Machine-learning estimates for possibly hypothetical materials (not calculations):

Within ML-r2SCAN, the interface between crystalline RuW and a-Al2O3 (remark: a learned potential made the glass) is found to have an unrelaxed work of adhesion of 2.4 J/m^2.
Within ML-r2SCAN, a neutral Pt vacancy in MgGa26Pt27W3N3 [C2/m] (Pt-rich) is found to have a formation energy E_f of 0.3 eV.